# Properties predicted by machine learning for possibly hypothetical materials (not calculations)

1. MgZr (space group No. 164): ML-r2SCAN mean linear thermal expansion at 300 K 12.1 ppm/K
2. C7H10FO7PSe (space group No. 2): ML-r²SCAN+rVV10 mean electron effective mass 6.5 m_e